Properties predicted by machine learning for real and hypothetical materials (not simulated directly).

Q: What does ML-r2SCAN give for orthorhombic RuOS(001) (space group #61)?
A: The ionization potential is 5.28 eV.

Task: estimate the ML-r2SCAN result for orthorhombic BaBeF4(100) (space group #63).
Answer: ionization potential 8.06 eV

Q: What does ML-r2SCAN give for tetragonal Na2HfGeO5(101) (space group #129)?
A: The ionization potential is 5.44 eV.

Q: What does ML-r2SCAN give for monoclinic SrOsN3(110) (space group #15)?
A: The ionization potential is 3.74 eV.

Task: estimate the ML-r2SCAN result for orthorhombic Ba2RhO5(301) (space group #62).
Answer: ionization potential 4.70 eV

Task: estimate the ML-r²SCAN+rVV10 result for orthorhombic BaMgTe2(201) (space group #62).
Answer: ionization potential 4.74 eV

Q: What does ML-r2SCAN give for monoclinic Cs2BeO2(010) (space group #14)?
A: The ionization potential is 2.52 eV.

Q: What does ML-r2SCAN give for hexagonal AlBO3(11-20) (space group #182)?
A: The ionization potential is 7.53 eV.